Estimates, from a fitted model

Table. ML-estimated band gap [eV].
K2BiP2S7 = 2.08
Ba1.6Sr0.4Fe2Ti4O13 (C2/m, No. 12) = 2.20
Hf0.82V0.18S2 = 1.10
CuInS0.78Se1.22 = 1.11
LuSc(FeTe3)2 = 0.04
TiClS = 1.42
Y2O2(CN2) = 4.76
K2HgSe2 = 2.38
Cd3N2 = 0.41
Cs0.99Sc0.01BaPSe4 = 2.75
Ba3Ga(BO3)3 = 5.25
CsGeP2O8 = 6.18
Ca4YbB2.7Cr0.3O10 = 3.71
Sr2Tb0.97Y0.03MnO6 = 1.82
Mg1.96Sr0.04SiO4 = 8.29
LiGdSe2O8 = 4.93
Ta2SI2O11 = 3.48
K3Zr6MnF15 = 1.81
LiGaGe1.8Sn0.2Se6 = 2.37
Cs2CuBr2Cl2 = 1.91
ZnGeN1.8As0.2 = 2.56
Na3Nb2CuSe12 = 1.27
YbV3Cu2O11 = 2.25
Cu3GeS0.6Se3.4 = 0.92